Estimates for ideal, clean interfaces

formula; theory; remark; work of separation [J/m²]
hexagonal magnesium (10-11) on top of tetragonal trinickel phosphide (100); surrogate r2SCAN+rVV10; -; 2.72
orthorhombic Nb3B4 (001) on top of orthorhombic BaPd (010); surrogate r2SCAN+rVV10; -; 2.01
orthorhombic copper zinc silicon sulfide (010) on top of cubic germanium (111); surrogate r2SCAN+rVV10; -; 0.92
tetragonal tungsten disilicide (110) on top of orthorhombic CaAg (111); surrogate r2SCAN+rVV10; -; 2.13
hexagonal Pm (0001) on top of monoclinic zinc metavanadate (201); surrogate r2SCAN+rVV10; this method failed a lab check: work of separation; 3.22
cubic palladium (100) on top of tetragonal zirconium silicon sulfide (001); surrogate r2SCAN+rVV10; -; 2.14
tetragonal Ba3TiS5 (001) on top of orthorhombic strontium zirconate (010); surrogate r2SCAN+rVV10; -; 0.99
tetragonal BaNb4O6 (100) on top of cubic calcium sulfide (100); surrogate r2SCAN+rVV10; this method failed a lab check: work of separation; 1.25
Pm-3m YAg(110) on P6/mmm YSi2(11-20); surrogate r2SCAN+rVV10; -; 2.01
cubic lanthanum (100) on top of cubic gallium phosphide (110); surrogate r2SCAN+rVV10; this method failed a lab check: work of separation; 2.25
Pm-3m TmTl(100) on Pm-3m TiRu(111); surrogate r2SCAN+rVV10; -; 3.78
hexagonal titanium diboride (0001) on top of trigonal magnesium bromide (0001); surrogate r2SCAN+rVV10; this method failed a lab check: work of separation; 0.32